Surrogate-model predictions for real and hypothetical materials (not simulated directly):

(0001)-oriented GaMgF3 surface (space group R3m) by ML-r2SCAN => surface energy 0.29 J/m2
Mn3GaC (space group Immm) by ML-r2SCAN, quasi-harmonic to first order => mean linear thermal expansion at 300 K by r2SCAN 11.1 10⁻⁶/K
Ga4RhAl (space group C2/m) by ML-r2SCAN => plasma frequency 5.01 eV
(102)-oriented Co2Cr10Hf2Sr5O27 surface (space group I-4m2), from the bulk band edges by ML-HSE06 => ionization energy 5.49 eV
AlLiSiS4 (space group C222_1), Al self-interstitial by ML-HSE06 (remark: further charges may be stable) => transition level above valence band (+1/0) 3.27 eV
AuSbO3 (space group C2/m) by ML-r2SCAN (remark: without LO-TO splitting) => highest zone-center phonon frequency 721 cm-1
(105)-oriented Sc6ZnN4 surface (space group I4/mmm) by an ML model of the study of adsorption in HSE06 (starting from r2SCAN's structures) => adsorption energy of H by HSE06 -1.18 eV
Fm-3m Co2MnSi(110) on P4mm BaTiO3(110) by ML-r2SCAN+rVV10 (remark: this method failed a lab check) => work of separation 1.28 J/m²
(10-14)-oriented Ga15Zn8BO32 surface (space group R-3m) by ML-r2SCAN => surface energy 1.47 J/m2
amorphous Al75Ta25 oxynitride with 12% N by ML-r2SCAN (remark: a learned potential made the glass) => formation energy -2.81 eV/atom
K3Ca2US6 (space group C2/m) by ML-r2SCAN and r2SCAN+rVV10 => electronic permittivity 4.32
CN6 (space group Fddd) by ML-HSE06, on the structure from r2SCANh => electronic permittivity in HSE06 2.49